# Properties predicted by machine learning (not first-principles results)

## CaTiAu4 in P4/mmm
ML-r2SCAN results
luminous transmittance of a 10 nm thick film: 26.8 %

## La3S4 in C2/m
ML-r2SCAN results
luminous transmittance of a 10 nm thick film: 86.3 %

## InPd9Y2 in No. 123
ML-r2SCAN results
luminous transmittance of a 10 nm thick film: 17.4 %

## Pt2NiCo in No. 123
ML-r2SCAN results
luminous transmittance of a 10 nm thick film: 16.2 %

## Pd6PtCa5 in P-42m
ML-r2SCAN results
luminous transmittance of a 10 nm thick film: 38.3 %

## Ti5SrSi2Ge2P3 in No. 6
ML-r2SCAN results
luminous transmittance of a 10 nm thick film: 26.1 %

## Al3PdZr3Si2 in No. 189
ML-r2SCAN results
luminous transmittance of a 10 nm thick film: 21.1 %

## Y4P2Se in R-3m
ML-r2SCAN+rVV10 results
luminous transmittance of a 10 nm thick film: 63.7 %

## Cr7Ru in No. 225
ML-r2SCAN results
luminous transmittance of a 10 nm thick film: 14.1 %

## ScPd8Al2 in Immm
ML-r2SCAN results
luminous transmittance of a 10 nm thick film: 21.4 %

## In3ZrRu8 in P3m1
ML-r2SCAN results
luminous transmittance of a 10 nm thick film: 12.1 %

## SnPd2La2 in No. 127
ML-r2SCAN results
luminous transmittance of a 10 nm thick film: 30.6 %

## Au2Zn3Al2Ta3Ca2 in No. 99
ML-r2SCAN results
luminous transmittance of a 10 nm thick film: 22.8 %

## TiIn3Ce3Se8 in No. 166
ML-r2SCAN+rVV10 results
luminous transmittance of a 10 nm thick film: 58.4 %

## GaIr2Sb in No. 123
ML-r2SCAN results
luminous transmittance of a 10 nm thick film: 23.1 %

## Ca2AlGe in P21/m
ML-r2SCAN results
luminous transmittance of a 10 nm thick film: 28.5 %

## DyLaSr2S4 in No. 10
ML-r2SCAN+rVV10 results
luminous transmittance of a 10 nm thick film: 84.7 %

## Zn12CuTi3 in No. 123
ML-r2SCAN results
luminous transmittance of a 10 nm thick film: 28.8 %

## Ti2Sc15C11 in No. 160
ML-r2SCAN results
luminous transmittance of a 10 nm thick film: 35.9 %

## OsRhCa4 in No. 25
ML-r2SCAN results
luminous transmittance of a 10 nm thick film: 33.2 %

## Ir15FeMg3La in No. 67
ML-r2SCAN results
luminous transmittance of a 10 nm thick film: 14.0 %

## YAg2Hf9 in R-3m
ML-r2SCAN results
luminous transmittance of a 10 nm thick film: 21.6 %

## Ni2TiSc3 in No. 99
ML-r2SCAN results
luminous transmittance of a 10 nm thick film: 33.1 %

## Sn3Rh9La3Si2 in No. 189
ML-r2SCAN results
luminous transmittance of a 10 nm thick film: 26.1 %

## SnLaZn in No. 216
ML-r2SCAN results
luminous transmittance of a 10 nm thick film: 26.6 %

## Co6Si16NiIr in No. 65
ML-r2SCAN results
luminous transmittance of a 10 nm thick film: 37.9 %

## Mg3Rh4Al2 in P3m1
ML-r2SCAN results
luminous transmittance of a 10 nm thick film: 27.5 %

## Ga4Ca3 in No. 71
ML-r2SCAN results
luminous transmittance of a 10 nm thick film: 29.8 %

## Ag3Ni2Al9Ti3Zr3 in No. 11
ML-r2SCAN results
luminous transmittance of a 10 nm thick film: 24.0 %

## BeW2B in No. 166
ML-r2SCAN results
luminous transmittance of a 10 nm thick film: 24.2 %

## La6Mg2P2Ru2Se9 in No. 221
ML-r2SCAN+rVV10 results
luminous transmittance of a 10 nm thick film: 50.6 %

## Rh4Sn3Mg8Sr3 in No. 139
ML-r2SCAN results
luminous transmittance of a 10 nm thick film: 33.3 %